# Properties predicted by machine learning for known or invented materials

With ML-r²SCAN+U, with HSE06's ε∞, we obtain for orthorhombic CoVO₄ in C222₁ a static k value of 9.6.

Calculations on tetragonal YAlN₂ in P4/n with ML-r²SCAN yield a high-frequency dielectric constant ε_∞ (r2SCAN) of 5.58.

Calculations on In0.375Ga0.625As/In0.3125Al0.6875As0.375Sb0.625 on AlAs0.375Sb0.625(001) with ML-HSE06 with spin–orbit coupling (remark: this method failed a lab check) yield a barrier height for electrons going from In₀.₃₇₅Ga₀.₆₂₅As to In₀.₃₁₂₅Al₀.₆₈₇₅As₀.₃₇₅Sb₀.₆₂₅ of 1.10 eV.

Calculations on P-3m1 Nd2O3(0001) on P63/mmc InGaO3(0001) with ML-r²SCAN+rVV10 with HSE06 band edges (remark: 4f levels left out) yield a barrier height for holes going from Nd₂O₃ to InGaO₃ of 0.86 eV.

With ML-r²SCAN+U+rVV10, we obtain for the (101̄0) surface of trigonal Ca₃Fe₃SbSi₂O₁₄ in P321 a valence band maximum below the vacuum level of 6.70 eV.

Calculations on melt-quenched amorphous Si₂₇.₉K₁₀.₉O₆₁.₂ with ML-r²SCAN+rVV10 (remark: a learned potential made the glass) yield a formation energy of -2.86 eV/atom.

Calculations on orthorhombic Mn₂Ni₅Ge in Pbam with ML-r²SCAN yield a B_0 of 182 GPa.

With ML-r²SCAN+rVV10 with HSE06 band edges, we obtain for P63mc CdS(0001)B on R-3c Ga2O3(0001), fit 2 a barrier height for holes going from CdS to Ga₂O₃ of 0.93 eV.

Calculations on rhombohedral ScZr₂Mn₉ in R3̄m with ML-r²SCAN yield a B_0 of 70 GPa.

Calculations on a silver(100) contact to ML zirconium trisulfide with ML-r²SCAN+rVV10 with HSE06 band edges (remark: this method failed a lab check) yield an E_c − E_F at the interface of 0.09 eV.

Calculations on the (110) surface of orthorhombic TlGeAsS₃ in Cmce (from the bulk band edges) with ML-HSE yield a valence band maximum below the vacuum level of 5.73 eV.

Calculations on amorphous Sb44Si16S40 with ML-r²SCAN+rVV10 (remark: a learned potential made the glass) yield an elastic modulus of 21.4 GPa.